GaMo₄Te₈ (gallium molybdenum telluride) (space group F-43m), (100) face; an ML model of the study of adsorption in HSE06 (starting from r2SCAN's structures); ΔE_H* (HSE06) 0.16 eV
CuNi6ThS8 (space group Pm-3), (211) surface; ML-RPBE; RPBE ΔE_ads(*N) 1.01 eV
Cu7F (space group Pmmm), (001) surface; ML-RPBE; RPBE ΔE_ads(*H) -0.10 eV
HfRhAs (hafnium rhodium arsenide) (space group Pnma), (210) face; ML-DFT (r2SCAN); meta-GGA (r2SCAN) adsorption energy for *F -1.93 eV
IrCo₁₀B₃ (iridium cobalt boride) (space group Fm-3m), (111) face; ML-DFT (r2SCAN); meta-GGA (r2SCAN) adsorption energy for *H -0.71 eV
Ba₃In₂P₄ (barium indium phosphide) (space group C2/c), (010) face; ML-RPBE; RPBE ΔE_ads(*N) 0.79 eV
Na₅B₈Te₆Ir₉Pt₂ (110) surface (space group Cmc2₁); ML-RPBE; ΔE_CH₃* (RPBE) 0.57 eV
intermetallic Gd₂Rh₂Pb (001) surface (space group Cmmm); ML-RPBE; RPBE ΔE_ads(*H) -0.48 eV